Estimated by a model fitted to DFT

Compound, Symmetry, System, Functional, Remark, Result
4H-SiC, -, Bi_C-Sr_C complex, ML-estimated HSE06, -, binding energy (positive if they attract) (Bi_C(+1) + Sr_C(+2) → Bi_C–Sr_C(+3)) 0.4 eV
CuAu-I ordered InGaAs2, P-4m2, "B replacing an In atom paired with an In vacancy, an ordered alloy", surrogate HSE06, -, complex binding energy with E_F at mid-gap 0.07 eV
zinc-blende AlAs, -, In replacing an Al atom paired with a C atom at an interstitial site, ML-predicted HSE06, -, binding energy when E_F lies at the valence band's top 0.17 eV
diamond cubic Si, Fd-3m, C_Si substitution next to Pd replacing a Si atom, ML-predicted HSE06, shallow levels aren't counted, 0/-1 level below the conduction band minimum 0.19 eV
HfZrO4, Pc, "In on the Hf sublattice next to an interstitial Zr atom, an ordered alloy", ML-estimated HSE06, -, binding energy (positive if they attract) (between neutral defects) 4.35 eV
monoclinic ZrO2, -, Al on Zr's site next to interstitial N, estimated HSE06, -, complex binding energy for total charge -2 0.35 eV
bulk 2H-WSe2, -, complex of N in place of one Se atom and Te in place of one Se atom, ML-predicted HSE06, -, E_B (neutral) 0.11 eV
zinc-blende GaP, -, F on P's site next to interstitial F, surrogate HSE06, -, binding energy evaluated at the valence band's top 1.72 eV
monoclinic HfO2, -, complex of a Li_Hf substitution and niobium substituting for hafnium, estimated HSE06, shallow levels aren't counted, transition level for +1/0 relative to the VBM 0.92 eV
bixbyite In2O3, -, Ti on In's site next to interstitial Cu, ML-estimated HSE06, -, neutral complex dissociation energy -0.08 eV
wurtzite AlN, P63mc, Ca_Al-Co_i complex, ML-estimated HSE06, -, binding energy of the neutral pair 4.46 eV
diamond, -, Au on C's site next to a vacancy of C, surrogate HSE06, shallow levels aren't counted, +1/0 ionization level above the VBM 0.82 eV
GeO2, -, "B(i) with charge +3, rutile", ML-r2SCAN, -, energy barrier for diffusion (excluding formation) 1.01 eV
β-Si3N4, -, germanium replacing a silicon atom next to iodine in place of one nitrogen atom, surrogate HSE06, shallow levels aren't counted, transition level above valence band (+2/0) 2.7 eV
α-Al2O3, -, tin in place of one aluminum atom paired with interstitial sodium, ML-HSE06, shallow levels aren't counted, 0/-2 thermodynamic level (from VBM) 7.54 eV
α-quartz SiO2, -, 1NN complex of one Fe atom in place of a host Si atom with a single Na atom replacing Si, ML-predicted HSE06, -, binding energy (positive if they attract) (Fe_Si(-1) + Na_Si(-2) → Fe_Si–Na_Si(-3)) -0.5 eV
β-Ga2O3, -, complex of Mo in place of one Ga atom and a Cu_i interstitial, ML-predicted HSE06, shallow levels aren't counted, E(+2/+1) − E_VBM 2.75 eV
orthorhombic YF3, -, interstitial Ga atoms carrying total charge -1, estimated r2SCAN, -, rate-limiting migration barrier 0.71 eV
BN, F-43m, "Co atom at an interstitial site with charge +1, zinc-blende", surrogate r2SCAN, -, kinetic barrier to long-range diffusion 1.42 eV
CdTe, -, "Be interstitial in the +2 charge state, zinc-blende", estimated r2SCAN, -, hopping barrier for long-range diffusion 0.69 eV
TiO2, -, "As_O + V_O complex, q = -1, anatase", ML-estimated r2SCAN, -, migration barrier 2.79 eV
Cu2O, -, "interstitial Co atoms with charge 0, cuprite", estimated r2SCAN, -, rate-limiting migration barrier 0.5 eV
bulk 2H-WS2, -, interstitial H atom in the first coordination shell of an extra Cr atom between lattice sites, ML-HSE06, -, binding energy of the neutral pair 1.61 eV
alpha-SnO, -, Mn-on-Sn substitution next to Re on the Sn sublattice, ML-predicted HSE06, -, binding energy of the complex formed via Mn_Sn(-1) + Re_Sn(+1) → Mn_Sn–Re_Sn(0) 0.6 eV
zinc-blende ZnS, -, first-neighbour pair formed by an extra H atom between lattice sites and the Sn-on-Zn substitution, surrogate HSE06, -, binding energy (attraction positive) for Sn_Zn(0) + H_i(+1) → Sn_Zn–H_i(+1) 1.42 eV
CaF2, Fm-3m, "migration of interstitial silicon, fluorite-type, charge +2", surrogate r2SCAN, -, long-range migration barrier 1.43 eV
hafnon (HfSiO4), -, substitutional Sc on the Si site directly beside F occupying one O site, ML-estimated HSE06, shallow levels aren't counted, +1/0 level below the conduction band minimum 6.8 eV
wurtzite GaN, -, Ba on Ga's site next to Zn on Ga's site, estimated HSE06, -, binding energy (positive if they attract) (Fermi level at the conduction band's bottom) -0.36 eV
InGaZnO4, P2/m, "one Al atom in place of a host Ga atom and Si occupying one In site side by side, an ordered alloy", ML-HSE06, -, binding energy with the Fermi level at mid-gap 0.04 eV